Task: estimate the ML-HSE06 + spin-orbit coupling result for In0.4375Ga0.5625As/In0.1875Ga0.8125P on AlP0.5Sb0.5(001) (remark: this method failed a lab check).
Answer: hole barrier from the first layer into the second 0.2 eV